A fitted model's guesses for known or invented materials.

We ran ML-r2SCAN with HSE06 band edges on V on Al's site in AlVO4 (space group P-1) (in the growth that favours it most) (remark: further charges may be stable) and found that its midgap formation energy is 0.1 eV. When Er_i in RbErO2 (space group #166) (optimal growth conditions for forming the defect) is calculated with ML-r2SCAN with HSE06 band edges (remark: further charges may be stable), the midgap formation energy is 4.7 eV. When Sb_Se in TbSe2 (space group #12) (optimal growth conditions for forming the defect) is calculated with ML-r2SCAN with HSE06 band edges (remark: further charges may be stable), the midgap formation energy is 2.5 eV. We ran ML-r2SCAN with HSE06 band edges on Ti_Ta in argyrodite-type Ag7TaS6 (space group #7) (optimal growth conditions for forming the defect) (remark: further charges may be stable) and found that its midgap formation energy is 0.1 eV.